Within ML-r²SCAN+rVV10, amorphous titanium aluminum oxide (Al/(Ti+Al) = 0.17) (remark: a learned potential made the glass) is found to have an E of 130 GPa.

tetragonal lanthanum palladium silver antimonide La2Pd4AgSb3 (space group P-4m2) was studied in ML-r2SCAN meta-GGA, where its Drude plasma frequency equals 3.53 eV.

Within ML-r2SCAN meta-GGA, a (21-31)-oriented surface of rhombohedral V6CN3 (space group R3) is found to have a WF of 3.96 eV.

the Al (111)–monolayer SnS interface was studied in ML-r²SCAN+rVV10 with HSE06 band edges (remark: this method failed a lab check), where its barrier height ΦBn equals 0.84 eV.

Within ML-r²SCAN+rVV10, Al3Sc (111)/Sn-terminated orthorhombic perovskite-type SrSnO3 (010) (remark: this method failed a lab check) is found to have a W_sep of 2.44 J m-2.

amorphous Si-Y-O-N (cation ratio Si:Y = 70:30, N/(N+O) = 0.3) was studied in ML-r2SCAN meta-GGA (remark: a learned potential made the glass), where its formation energy E_f equals -2.56 eV atom⁻¹.

Within ML-r²SCAN with HSE06 band edges, Si (100) covered by Ti3AlC2, with Ga segregated at the interface (remark: this method failed a lab check) is found to have a barrier height ΦBn of 0.39 eV.

Within ML-r2SCAN meta-GGA, monoclinic Cs2RbPuW2F15 (space group C2/m) is found to have an electron band mass of 28 m_0.

Within ML-r²SCAN+rVV10, a neutral missing Zn atom in monoclinic intermetallic Ca2AgZn3 (space group Cm) (Zn-rich conditions) is found to have a defect formation enthalpy ΔHf of 0.93 eV.

Within ML-HSE06 hybrid DFT, monoclinic GaSb24As7S48 (space group Cm) is found to have an estimated bandgap of 1.85 eV.

a crystalline Nb3BiC4/amorphous HfO2 gate stack was studied in ML-r2SCAN meta-GGA (remark: a learned potential made the glass), where its W_sep (unrelaxed) equals 0.96 J m-2.

Within ML-r2SCAN meta-GGA, a (100)-oriented surface of cubic potassium rubidium iron fluoride KRb2FeF6 (space group Fm-3m) is found to have a surface energy per unit area of 0.36 J m-2.

Li3Zr4Fe3Ir15Pt9 (space group C2/m) was studied in ML-r2SCAN meta-GGA, where its estimated bandgap equals 0.00 eV.

β-Al1.25In0.25Ga0.5O3/β-Al0.25In0.5Ga1.25O3 on β-Al0.25In0.25Ga1.5O3(010) was studied in an ML model of a dielectric-dependent hybrid with spin–orbit coupling (remark: this method failed a lab check), where its VBM of β-Al1.25In0.25Ga0.5O3 relative to β-Al0.25In0.5Ga1.25O3 equals -0.26 eV.

Within ML-r²SCAN+rVV10, quasi-harmonic to first order, orthorhombic gallium(II) oxide (space group Pnnm) is found to have an αV/3 at 300 K (r2SCAN) of 10.1 ppm/°C.

Within ML-HSE06 hybrid DFT, the (100) surface of BiGa2O5 (space group P-1) (from the bulk band edges) is found to have an E_vac − E_VBM of 6.63 eV.